Estimated by a model fitted to DFT

crystal; method; remark; work of separation (WoS) [J m⁻²]
AlF3(0001) (R-3c) covered by ScRh3(111) (Pm-3m); ML-r2SCAN+rVV10; this method failed a lab check: work of separation; 1.03